# Estimates from a network trained on simulations for real and hypothetical materials (not simulated directly)

Calculations on RuAl on Si(110) with ML-r2SCAN yield an interface energy of 0.07 J/m².
With ML-r2SCAN, we obtain for La3Sc2ZnAg3Ge6S22 (space group C2/c) a shear modulus of 21.5 GPa.
With ML-r²SCAN+rVV10, we obtain for P-4m2 Si3Ge(210) [diamond structure (310)] on P6422 TaSi2(10-10), fit 2 (remark: this method failed a lab check) a work of separation of 2.76 J/m².
Calculations on Zn2RhY5 (space group Pbam) with ML-r2SCAN yield a predicted band gap of 0.00 eV.
With ML-r²SCAN+rVV10, we obtain for Pmmm KAuO2(010) on P-3m1 MgBe2N2(0001) (remark: this method failed a lab check) a work of separation of 0.27 J/m².
With ML-r2SCAN, we obtain for amorphous Zr20.2Al20.2O36.9N22.6 (remark: a learned potential made the glass) a static dielectric constant of 18.7.
Calculations on RhZn3Tl2F12 (space group C2/m) with ML-r2SCAN yield a mean electron mass of 15.2 m_e.
With ML-r2SCAN, we obtain for GaYTe3O12 (space group C2/c) a hole mass of 4.5 m_e.
With ML-HSE06 + SOC, we obtain for the InP/In0.8125Al0.1875As0.9375P0.0625 heterojunction, (110) orientation, at the in-plane lattice constant of InP (remark: this method failed a lab check) a hole barrier from the first layer into the second of -0.44 eV.
With ML-r2SCAN, we obtain for Pb2Pa2O7 (space group Cmmm) a static permittivity of 46.3.
With ML-r²SCAN+rVV10, we obtain for monolayer GaS contacted by Sn (100) a unrelaxed work of separation of 0.30 J/m².
With ML-HSE06 + SOC, we obtain for the Ga0.125Al0.875As/Cd0.25Zn0.75Se heterojunction, (001) orientation, at the in-plane lattice constant of In0.25Al0.75P (remark: this method failed a lab check) a hole barrier from the first layer into the second of 0.43 eV.
Calculations on the (110) surface of TaCrP4 (space group Cm) with ML-r2SCAN yield a surface energy of 1.38 J/m2.
With ML-HSE06 + SOC, we obtain for the InAs/InP0.625As0.375 heterojunction, (001) orientation, at the in-plane lattice constant of In0.625Al0.375As (remark: this method failed a lab check) a hole barrier from the first layer into the second of 0.34 eV.
Calculations on the (100) surface plane of TiRbNa3Se4 (space group Pnma) with ML-r²SCAN+rVV10 yield a surface energy of 0.34 J/m2.
Calculations on the crystalline Hf3V/a-Al2O3 interface with ML-r2SCAN (remark: a learned potential made the glass; this method failed a lab check) yield an effective work function of 3.58 eV.
With ML-r2SCAN, we obtain for ZrRbIO6 (space group P312) a hole mass of 8.1 m_e.
With ML-G0W0 with spin-orbit coupling, we obtain for P4Se4 (space group P2_1/c) a predicted band gap of 3.16 eV.
Calculations on BaNaAgSb2 (space group P4/nmm) with ML-r²SCAN+rVV10 yield a shear modulus of 22.0 GPa.
Calculations on amorphous Si55Al31Mg7Sc7 oxide with ML-r2SCAN (remark: a learned potential made the glass) yield a predicted gap with tail states of 4.38 eV.
With ML-r2SCAN, we obtain for Li6Si3TeS8 (space group I-42m) a shear modulus of 16.3 GPa.
With ML-r²SCAN+rVV10, we obtain for amorphous Bi62Ge38 oxide (remark: a learned potential made the glass) a density of 7.20 g/cm³.
With ML-r2SCAN, we obtain for Rh4U3P4 (space group Immm) a plasma frequency of 1.57 eV.
Calculations on a ZrCu5 contact to F-terminated diamond (001) with ML-r2SCAN yield an interface energy of -2.36 J/m².